Estimates for ideal, clean interfaces

MgPd(100) with a TiAl(110) overlayer by ML-estimated r2SCAN+rVV10 → W$_{sep}$ 3.5 J m-2
I41/amd YSi2(001) on P-3m1 Ta2C(0001) by ML-estimated r2SCAN+rVV10 → W$_{sep}$ 4.36 J m-2
rock-salt NbN(100) with a Tm(0001) overlayer by ML-estimated r2SCAN+rVV10 → W$_{sep}$ 2.98 J m-2
BPO$_4$(100) with a TmIn$_3$(100) overlayer by ML-estimated r2SCAN+rVV10 (remark: this method failed a lab check: work of separation) → W$_{sep}$ 0.86 J m-2
PbS(100) with a PtSn(10$\bar{1}$0) overlayer by ML-estimated r2SCAN+rVV10 (remark: this method failed a lab check: work of separation) → W$_{sep}$ 0.93 J m-2
C2/m Ni3Sn4(100) on Fd-3m HfMo2(100) by ML-estimated r2SCAN+rVV10 → W$_{sep}$ 4.04 J m-2
ZnGeN$_2$(100) with a Cu$_2$HgSiS$_4$(010) overlayer by ML-estimated r2SCAN+rVV10 → W$_{sep}$ 0.89 J m-2
OsP$_2$(010) with a TaO$_2$(110) overlayer by ML-estimated r2SCAN+rVV10 (remark: this method failed a lab check: work of separation) → W$_{sep}$ 1.9 J m-2
Li$_2$AgSb(110) with a Hf$_2$Si(211) overlayer by ML-estimated r2SCAN+rVV10 (remark: this method failed a lab check: work of separation) → W$_{sep}$ 1.84 J m-2
Ti$_4$O$_5$(001) with a Co$_2$MnAl(100) overlayer by ML-estimated r2SCAN+rVV10 → W$_{sep}$ 2.85 J m-2
ZrS(001) with a Mo$_3$Te$_4$(01$\bar{1}$2) overlayer by ML-estimated r2SCAN+rVV10 → W$_{sep}$ 0.49 J m-2
Zr(0001) bonded to SiO$_2$(0001) (quartz structure) by ML-estimated r2SCAN+rVV10 (remark: this method failed a lab check: a work of adhesion's change between two substrates) → W$_{sep}$ 0.45 J m-2
ThCl$_4$(101) with a Ga(111) overlayer by ML-estimated r2SCAN+rVV10 (remark: this method failed a lab check: work of separation) → W$_{sep}$ 0.35 J m-2
hexagonal CdS(10$\bar{1}$0) with a Pb(111) overlayer by ML-estimated r2SCAN+rVV10 (remark: this method failed a lab check: work of separation) → W$_{sep}$ 0.58 J m-2
Co$_2$Si(101) with a FeNi$_3$(100) overlayer by ML-estimated r2SCAN+rVV10 → W$_{sep}$ 4.77 J m-2
FeNi$_3$(110) with an YPt$_3$(110) overlayer by ML-estimated r2SCAN+rVV10 → W$_{sep}$ 3.96 J m-2